monoclinic Ba2CaAl2As4 (#12) / ML-r2SCAN+rVV10 / estimated slope of Eg versus the natural logarithm of volume: 1.97 eV
BaCaMgAs2 (Cmc21) / ML-r2SCAN+rVV10 / estimated slope of Eg versus the natural logarithm of volume: 2.85 eV
rhombohedral ZrPdO3 (#148) / ML-r2SCAN+U / estimated slope of Eg versus the natural logarithm of volume: -0.56 eV
tetragonal CaSn2O4 (#141) / ML-r2SCAN+U / estimated slope of Eg versus the natural logarithm of volume: 3.38 eV
tetragonal Tc2GaAlSi2 (#99) / ML-r2SCAN / estimated slope of Eg versus the natural logarithm of volume: -0.32 eV
CsBiSnO6 (P-31c) / ML-r2SCAN / estimated slope of Eg versus the natural logarithm of volume: -1.69 eV
monoclinic Cs2Th(VO4)2 (#14) / ML-r2SCAN / estimated slope of Eg versus the natural logarithm of volume: -0.68 eV
triclinic C12H14F2S6 (#2) / ML-r2SCAN+rVV10 / estimated slope of Eg versus the natural logarithm of volume: 0.99 eV
orthorhombic Cs4Al2S5 (#33) / ML-r2SCAN+rVV10 / estimated slope of Eg versus the natural logarithm of volume: -3.62 eV
triclinic Ba3SrHf3TiPb4O20 (#2) / ML-r2SCAN / estimated slope of Eg versus the natural logarithm of volume: -5.56 eV
rhombohedral Ca5VP4 (#166) / ML-r2SCAN+rVV10 / estimated slope of Eg versus the natural logarithm of volume: 1.51 eV
monoclinic SrLa2Te4 (#10) / ML-r2SCAN+rVV10 / estimated slope of Eg versus the natural logarithm of volume: 2.56 eV
triclinic C9H11NO6S (#2) / ML-r2SCAN / estimated slope of Eg versus the natural logarithm of volume: 1.10 eV
Rb6Si6Sb2O19 (P21) / ML-r2SCAN / estimated slope of Eg versus the natural logarithm of volume: -1.42 eV
rhombohedral Li3AgB24I24 (#148) / ML-r2SCAN+rVV10 / estimated slope of Eg versus the natural logarithm of volume: 0.68 eV
monoclinic SrYCoPbO6 (#8) / ML-r2SCAN+U / estimated slope of Eg versus the natural logarithm of volume: -1.06 eV